Estimated by a model fitted to DFT

1. P63/mmc Zr(10-10) on P-6m2 InSe(0001): ML-r²SCAN+rVV10 (remark: this method failed a lab check: work of separation) interface separation energy 2.5 J/m2